# Learned estimates of DFT results for possibly hypothetical materials

When the β-In0.25Al0.75GaO3/β-Al1.25In0.25Ga0.5O3 heterojunction, strained to β-YInO3 (010) is calculated with an ML model of a dielectric-dependent hybrid with spin–orbit coupling (remark: this method failed a lab check), the conduction band offset of the second layer with respect to the first layer is 0.2 eV.

We ran ML-HSEsol on La2Mg2SbAsO2 (space group P2/m, #10) and found that its estimated energy gap is 1.5 eV.

When the tungsten molybdenum oxide W6MoO8 (space group Fm-3m, #225) is calculated with ML-r2SCAN+U and HSE06, the ε_s is 14.

We ran ML-r2SCAN+rVV10 on Cu2ZnGeTeSe3 (space group Cm, #8) and found that its direction-averaged phonon thermal conductivity of the isotopically pure crystal at 300 K from the Boltzmann transport equation with r2SCAN is 7 W m-1 K-1.

We ran ML-r2SCAN+rVV10 on cubic CdSe(110) on hexagonal Al5C3N(0001) (remark: this method failed a lab check) and found that its work per unit area to separate the interface into two free surfaces is 0.4 J/m².

We ran ML-r2SCAN on a (11-2)-oriented surface of cesium silver gold selenide CsAgAu2Se2 (space group C2/m, #12) and found that its surface energy σ is 0.2 J/m².

We ran an ML model of a learned potential on Si0.87Mg0.13O1.87 glass and found that its mass density (ρ) is 2.2 g/cm3.

When Sr6As5S (space group C2/m, #12) is calculated with ML-r2SCAN, the bulk resistivity at room temperature is 95 μΩ·cm.